Predictions of a model fitted to DFT for known or invented materials (not first-principles results).

Task: estimate the ML-HSE06 + SOC result for Zn0.375Cd0.625Se/Al0.25Ga0.75As0.9375P0.0625 on InP(001) (remark: this method failed a lab check).
Answer: hole barrier from the first layer into the second -0.82 eV

Task: estimate the ML-r2SCAN+rVV10 result for ZnP2(001) on a CaS(100) substrate (remark: this method failed a lab check).
Answer: work of separation 0.54 J/m²

Q: What does ML-r2SCAN give for Ba7Ca4MgP8 in P-1?
A: The predicted band gap is 1.39 eV.

Q: What does ML-HSE06 + SOC give for the In0.5625Ga0.4375As0.125P0.875/In0.25Al0.75As heterojunction (substrate: GaAs(001)) (remark: this method failed a lab check)?
A: The electron barrier from the first layer into the second is 0.16 eV.